| formula | symmetry | theory | hole eff. mass [mₑ] |
|---|---|---|---|
| C7H4O3Pb | P21/c, no. 14 | ML-r2SCAN+rVV10 | 3.5 |
| LaBi2TaO7 | Imma, no. 74 | ML-r²SCAN | 1.89 |
| RbNp(SO4)2 | P21/c, no. 14 | ML-r²SCAN | 48 |
| Be2SiSe4 | I-42m, no. 121 | ML-r2SCAN+rVV10 | 0.67 |
| Sr3Si2As4 | C2/c, no. 15 | ML-r2SCAN+rVV10 | 0.86 |
| Zn2S3 | P21, no. 4 | ML-r2SCAN+rVV10 | 1.16 |
| CsSrScF6 | Imma | ML-r²SCAN | 11.1 |
| HfSnO4 | I41/a, no. 88 | ML-r²SCAN | 3.4 |
| Rb2SrAs2O7 | C2/c, no. 15 | ML-r²SCAN | 8.9 |
| Bi2NiO5 | P212121 | ML-r2SCAN+U | 5.2 |
| Rb2CeCu3F12 | R-3m, no. 166 | ML-r²SCAN | 7.9 |
| CsSnAs | C2/m, no. 12 | ML-r2SCAN+rVV10 | 0.47 |
| BaMnP2O7 | P21/c, no. 14 | ML-r2SCAN+U | 32.2 |
| Cs2Rb2Hf5O12 | P-3 | ML-r2SCAN+rVV10 | 4.9 |
| CuInSnS4 | Imma | ML-r²SCAN | 1.07 |
| RbAlGeO4 | Ima2 | ML-r²SCAN | 4.5 |
| SnAsSe | C2/m, no. 12 | ML-r2SCAN+rVV10 | 0.42 |
| CsPdCl3 | Ibam | ML-r2SCAN+rVV10 | 5.7 |
| GdHPo | P-6m2 | ML-r²SCAN | 0.37 |
| RbZnInF6 | Imma, no. 74 | ML-r²SCAN | 1.94 |
| BaZn2Ti2O7 | Imm2, no. 44 | ML-r²SCAN | 2.35 |
| RaSrCu2O4 | P4/mmm, no. 123 | ML-r2SCAN+U | 0.61 |
| CoBiTeO6 | P42nm, no. 102 | ML-r2SCAN+U | 2.69 |
| double perovskite Cs2NaSmCl6 | - | ML-r2SCAN+rVV10 | 2.40 |